Calculated results with some random noise added

{"compound": "gallium nitride", "system": "defect pair of interstitial H and a Sn dopant on a Ga site", "method": "approximate HSE06", "pairing energy (positive means attraction) for Sn_Ga¹⁺ + H_i¹⁻ ⇌ (Sn_Ga-H_i)⁰ [eV]": 0.53}
{"compound": "magnesium oxide", "system": "defect pair of a Mg vacancy and a N dopant on an O site", "method": "approximate HSE06", "remark": "N_O–v_Mg(+5) may not be converged; N_O–v_Mg can rearrange into a lower defect; N_O(+4) may not be converged", "pairing energy (positive means attraction) for N_O⁴⁺ + V_Mg¹⁺ ⇌ (N_O-V_Mg)⁵⁺ [eV]": 5.47}
{"compound": "silicon", "system": "defect pair of a Zn substitutional and a C substitutional", "method": "approximate HSE06", "pairing energy (positive means attraction) for Fermi energy at the valence band edge [eV]": 0.64}
{"compound": "monoclinic ordered Hf0.5Zr0.5O2", "space_group": "Pc", "system": "defect pair of a Ta dopant on a Hf site and a F dopant on an O site, modeled as an ordered alloy", "method": "approximate HSE06", "remark": "some electrons of Ta_Hf(-3) may be the host's own", "pairing energy (positive means attraction) for F_O¹⁺ + Ta_Hf³⁻ ⇌ (F_O-Ta_Hf)²⁻ [eV]": 0.66}
{"compound": "α-quartz silica", "space_group": "P3_221", "system": "defect pair of interstitial Na and a Ge dopant on a Si site", "method": "approximate HSE06", "pairing energy (positive means attraction) for neutral defects [eV]": 1.57}
{"compound": "cubic yttrium oxide", "space_group": "Ia-3", "system": "defect pair of a Hf dopant on an Y site and a F dopant on an O site", "method": "approximate HSE06", "pairing energy (positive means attraction) for F_O¹⁺ + Hf_Y¹⁺ ⇌ (F_O-Hf_Y)²⁺ [eV]": -0.25}
{"compound": "theta-alumina", "system": "defect pair of a Si dopant on an Al site and a Si dopant on an Al site", "method": "approximate HSE06", "pairing energy (positive means attraction) for Si_Al¹⁻ + Si_Al¹⁻ ⇌ (Si_Al-Si_Al)²⁻ [eV]": 1.83}
{"compound": "orthorhombic hafnium oxide", "space_group": "Pca2_1", "system": "defect pair of a Ta dopant on a Hf site and a Mg dopant on a Hf site", "method": "approximate HSE06", "remark": "the host may rearrange around Mg_Hf(0)", "pairing energy (positive means attraction) for neutral defects [eV]": 3.85}
{"compound": "cubic boron nitride", "space_group": "F-43m", "system": "defect pair of a C dopant on a B site and a C dopant on a B site", "method": "approximate HSE06", "pairing energy (positive means attraction) for Fermi energy at the valence band edge [eV]": -1.16}
{"compound": "4H-silicon carbide", "system": "defect pair of a Mg dopant on a Si site and an As dopant on a Si site", "method": "approximate HSE06", "pairing energy (positive means attraction) for Fermi energy at the conduction band edge [eV]": 1.02}
{"compound": "cubic calcium fluoride", "system": "defect pair of a F vacancy and an O dopant on a F site", "method": "approximate HSE06", "pairing energy (positive means attraction) for neutral defects [eV]": 4.36}
{"compound": "zinc oxide", "system": "defect pair of an O vacancy and a Li dopant on a Zn site", "method": "approximate HSE06", "remark": "Li_Zn probably holds its hole too weakly here", "pairing energy (positive means attraction) for Li_Zn¹⁻ + V_O²⁺ ⇌ (Li_Zn-V_O)¹⁺ [eV]": 1.51}